Al$_{4}$GaSb$_{5}$ (Imm2) | ML-r2SCAN+rVV10 | frequency of the highest longitudinal optical (LO) mode at the Γ point 338 cm⁻¹
GeSSe$_{3}$Zr (Cmc2$_{1}$) | ML-r2SCAN+rVV10 | frequency of the highest longitudinal optical (LO) mode at the Γ point 396 cm⁻¹
BaSrSc2Se5 (I-42d) | ML-r2SCAN+rVV10 | frequency of the highest longitudinal optical (LO) mode at the Γ point 326 cm⁻¹
SrCo3(As2O7)2 (P21/c) | ML-r2SCAN+U | frequency of the highest longitudinal optical (LO) mode at the Γ point 928 cm⁻¹
As$_{3}$LiSi$_{8}$ (P2$_{1}$/m) | ML-DFT (r2SCAN) | frequency of the highest longitudinal optical (LO) mode at the Γ point 475 cm⁻¹
Cs3Ba2Sr4U3S5O10 (Imm2) | ML-r2SCAN+rVV10 | frequency of the highest longitudinal optical (LO) mode at the Γ point 696 cm⁻¹
IrFeAsO4 (P21) | ML-r2SCAN+U | frequency of the highest longitudinal optical (LO) mode at the Γ point 761 cm⁻¹
LiCo2AgOs2O8 (Cm) | ML-r2SCAN+U | frequency of the highest longitudinal optical (LO) mode at the Γ point 763 cm⁻¹
RbCr3Te5 (C2/m) | ML-DFT (r2SCAN) | frequency of the highest longitudinal optical (LO) mode at the Γ point 253 cm⁻¹
Al8In8Te3Se12S (C2) | ML-DFT (r2SCAN) | frequency of the highest longitudinal optical (LO) mode at the Γ point 433 cm⁻¹
AuBr$_{10}$H (I4/m) | ML-r2SCAN+U+rVV10 | frequency of the highest longitudinal optical (LO) mode at the Γ point 1366 cm⁻¹
La$_{2}$O$_{6}$W (P2$_{1}$2$_{1}$2$_{1}$) | ML-DFT (r2SCAN) | frequency of the highest longitudinal optical (LO) mode at the Γ point 833 cm⁻¹
KPrSiS4 (P21) | ML-r2SCAN+rVV10 | frequency of the highest longitudinal optical (LO) mode at the Γ point 596 cm⁻¹
As$_{2}$CaLi$_{4}$ (R$\bar{3}$m) | ML-r2SCAN+rVV10 | frequency of the highest longitudinal optical (LO) mode at the Γ point 440 cm⁻¹
Al$_{2}$MgTe$_{4}$ (I$\bar{4}$) | ML-r2SCAN+rVV10 | frequency of the highest longitudinal optical (LO) mode at the Γ point 346 cm⁻¹
Ba$_{2}$HgS$_{5}$Zr (Cmc2$_{1}$) | ML-DFT (r2SCAN) | frequency of the highest longitudinal optical (LO) mode at the Γ point 348 cm⁻¹
Ag$_{6}$O$_{5}$S$_{10}$ (P2$_{1}$/c) | ML-DFT (r2SCAN) | frequency of the highest longitudinal optical (LO) mode at the Γ point 904 cm⁻¹
AlO$_{9}$V$_{3}$ (P2$_{1}$/c) | ML-DFT (r2SCAN) | frequency of the highest longitudinal optical (LO) mode at the Γ point 1088 cm⁻¹
Mo$_{2}$Se$_{3}$Te (Cmce) | ML-DFT (r2SCAN) | frequency of the highest longitudinal optical (LO) mode at the Γ point 344 cm⁻¹
Bi$_{2}$Se$_{4}$Si (R$\bar{3}$m) | ML-DFT (r2SCAN) | frequency of the highest longitudinal optical (LO) mode at the Γ point 250 cm⁻¹
Ag$_{3}$Li$_{4}$N$_{3}$O$_{11}$ (R$\bar{3}$c) | ML-DFT (r2SCAN) | frequency of the highest longitudinal optical (LO) mode at the Γ point 1399 cm⁻¹
TlSbF4 (P21/c) | ML-DFT (r2SCAN) | frequency of the highest longitudinal optical (LO) mode at the Γ point 554 cm⁻¹
LaSeBr (Pnma) | ML-r2SCAN+rVV10 | frequency of the highest longitudinal optical (LO) mode at the Γ point 210 cm⁻¹
RuSbTa (F$\bar{4}$3m) | ML-DFT (r2SCAN) | frequency of the highest longitudinal optical (LO) mode at the Γ point 278 cm⁻¹
HeSr3Al2O6 (P-1) | ML-DFT (r2SCAN) | frequency of the highest longitudinal optical (LO) mode at the Γ point 870 cm⁻¹
AlMg$_{2}$Na$_{2}$O$_{12}$P$_{3}$ (C2) | ML-DFT (r2SCAN) | frequency of the highest longitudinal optical (LO) mode at the Γ point 1223 cm⁻¹
Br$_{3}$HgRb$_{2}$ (C2/m) | ML-r2SCAN+rVV10 | frequency of the highest longitudinal optical (LO) mode at the Γ point 175 cm⁻¹
AgBaSe$_{3}$Y (P2$_{1}$/m) | ML-DFT (r2SCAN) | frequency of the highest longitudinal optical (LO) mode at the Γ point 215 cm⁻¹
Al$_{3}$Ba$_{2}$FeO$_{8}$ (P1) | ML-r2SCAN+U | frequency of the highest longitudinal optical (LO) mode at the Γ point 914 cm⁻¹
CaSc2S4 (Fd-3m) | ML-DFT (r2SCAN) | frequency of the highest longitudinal optical (LO) mode at the Γ point 388 cm⁻¹
Cu$_{2}$FeO$_{6}$Sb (P1) | ML-r2SCAN+U | frequency of the highest longitudinal optical (LO) mode at the Γ point 689 cm⁻¹
Sr2GeF4 (P21/c) | ML-DFT (r2SCAN) | frequency of the highest longitudinal optical (LO) mode at the Γ point 450 cm⁻¹